entry: EuMn2Ru4O11 (P63/mmc) | ML-estimated lattice parameter a | 7.17 Å
entry: La2PO2 (I4/mmm) | ML-estimated lattice parameter a | 3.838 Å
entry: TeCuAuF (P4/nmm) | ML-estimated lattice parameter a | 4.756 Å
entry: PrB2Co3 (P6/mmm) | ML-estimated lattice parameter a | 5.167 Å